# Predictions of a model fitted to DFT for real and hypothetical materials (not first-principles results)

[ML-r2SCAN] Mg2Er/silicon(111) Schottky junction, with Ti segregated at the interface: energy per unit interface area = -0.22 J m-2
[ML-r2SCAN] vanadium aluminum carbide/AlGaAs2(001) Schottky junction: energy per unit interface area = 1.01 J m-2